Estimated by a model fitted to DFT

According to surrogate r2SCAN+rVV10, the D03 LaMg3(100)/cubic CaSe(100) interface (remark: this method failed a lab check: work of separation) has an interfacial work of separation of 0.63 J m⁻².
At the surrogate r2SCAN+rVV10 level, the hexagonal Nb5N6(10-10)/hexagonal BaAg5(11-21) interface shows an interfacial work of separation of 2.1 J m⁻².
At the surrogate r2SCAN+rVV10 level, the Ce(111)/La-terminated X1 oxyorthosilicate-structured La2SiO5(010) interface (remark: this method failed a lab check: a work of adhesion's change between two substrates) shows an interfacial work of separation of 1.42 J m⁻².
According to surrogate r2SCAN+rVV10, the orthorhombic ScSi(010)/rhombohedral YOF(0001) interface (remark: this method failed a lab check: work of separation) has an interfacial work of separation of 0.68 J m⁻².